Machine-learning estimates, not calculations

ML-r2SCAN+rVV10 gives the cubic ScPt(110)/rhombohedral Bi2Se3(0001) interface (remark: this method failed a lab check: work of separation) a work of separation of 1.2 J/m2.
ML-r2SCAN+rVV10 predicts that the cubic Rh(110)/cubic CoSi2(110) interface has a work of separation of 4.8 J/m2.